Formula, Space group, System, Theory, Remark, Result
La3Gd5O8I4Cl4, P4mm, -, ML-DFT-r2SCAN, -, ε∞ (r2SCAN) 4.22
Bi2O2Te(101)/InGaAs2(001) [zincblende (100)] heterostructure, -, -, ML-r2SCAN+rVV10 with HSE06 band edges, -, valence band discontinuity ΔEv (positive if higher in Bi2O2Te) -0.45 eV
Pt3Sn(111) deposited on Ti-terminated Ti3SiC2(0001) (312 MAX structure), -, -, ML-r2SCAN+rVV10, this method failed a lab check, interfacial cleavage energy 5.05 J/m2
"CaSnF6(01-12)/Ag5SbS4(110) heterostructure, lattice match 2", -, -, ML-r2SCAN+rVV10 with HSE06 band edges, -, valence band discontinuity ΔEv (positive if higher in CaSnF6) -5.25 eV
FeNi on an a-HfSiO4 substrate, -, -, ML-DFT-r2SCAN, a learned potential made the glass, unrelaxed interfacial separation energy per unit area 1.16 J/m2
TaAsO4, I-4, interstitial H (H_i), "an ML model of the study of a defect (r2SCAN, against HSE06's band edges)", further charges may be stable, E_f(defect) at EF = (EV + EC)/2 for the most favorable chemical potentials 0.75 eV
BaLaAs2S6, P2_12_12_1, -, ML-r2SCAN+rVV10, -, shear modulus G 16.8 GPa
(011) Li2Cd3SnTe3Se2S surface, P1, -, ML-r2SCAN+rVV10, -, surface energy γ 0.41 J/m2